Estimates from a network trained on simulations for materials that may not exist (not calculations):

| Formula | Space group | System | Theory | Percent of heat-carrying phonon scattering due to four-phonon processes |
|---|---|---|---|---|
| Hf3Sm3NdO12 | P-3m1 | 300 K | ML-DFT (r2SCAN) | 17 |
| MgLaMnTaO6 | Pc | at 300 K | ML-r²SCAN+U | 6 |
| KH | Pm-3m | 300 K | ML-r²SCAN+rVV10 | 28 |
| Ta2MnBe2O8 | C2/c | 300 K | ML-r²SCAN+U | 4.6 |
| AlEr3S6 | Cmc21 | 300 K | ML-DFT (r2SCAN) | 5.2 |
| YTa3Cr2Sn3O18 | C2 | at 300 K | ML-r²SCAN+U | 8 |
| ZnRb2F4 | I4/mmm | 300 K | ML-DFT (r2SCAN) | 12 |
| ThMnS3 | Cmcm | 300 K | ML-r²SCAN+rVV10 | 14 |
| Ca2TaMn2AsO9 | C2/c | at 300 K | ML-r²SCAN+U | 13 |
| YbNaS2 | P63/mmc | 300 K | ML-r²SCAN+rVV10 | 12 |
| ordered Sr0.75Ca0.25Te | Cmmm | 300 K | ML-r²SCAN+rVV10 | 13 |
| Ag8GaAl3Y4O16 | C2/m | 300 K | ML-DFT (r2SCAN) | 16 |